| crystal | space group | case | theory | remark | result |
|---|---|---|---|---|---|
| rhombohedral Pd8Ti27O24 | R32 | (0001) slab | ML-RPBE | - | adsorption energy of CO by RPBE -0.9 eV |
| rhombohedral NaAcTe2 | R-3m | - | ML-r2SCAN+rVV10 | - | mean electron effective mass 0.5 electron masses |
| PbDyBi3Si3O13 | P3 | - | ML-r2SCAN | - | bulk modulus 71 GPa |
| Al3Sc(111) on Ni2B(112) (CuAl2 structure) | - | - | ML-r2SCAN+rVV10 | this method failed a lab check | work of separation 3.7 J/m² |
| rhombohedral Be9Zn3B8O24 | R-3c | migration of the B vacancy, ion charge: 1, path: the easiest | ML-r2SCAN on a learned potential's paths | - | migration barrier 2.1 eV |
| Sr4O3F2 | R-3m | - | ML-r2SCAN+rVV10 | without LO-TO splitting | highest zone-center phonon frequency 444 cm⁻¹ |
| cubic Mg2Si(110)/hexagonal WSe2(0001) | - | - | ML-r2SCAN+rVV10 with HSE06 band edges | - | valence offset (film less substrate) 0.9 eV |
| YCo3 on β-Ga2O3(100) | - | - | ML-r2SCAN with HSE06 band edges | this method failed a lab check | electron barrier 0.1 eV |
| Mg2SiS4 | Pnma | (112) surface, from the bulk band edges | ML-r2SCAN | - | ionization potential 6.9 eV |
| cubic MnRu7 | Fm-3m | (1 1 0) slab | ML-RPBE | - | adsorption energy of H by RPBE -0.5 eV |
| cubic MgS(100)/orthorhombic Zn2SnO4(001) [spinel (100)] | - | - | ML-r2SCAN+rVV10 with HSE06 band edges | - | valence offset (film less substrate) 1.1 eV |
| monoclinic Sc4FePd | C2/c | - | ML-r2SCAN | - | formation energy -0.3 eV per atom |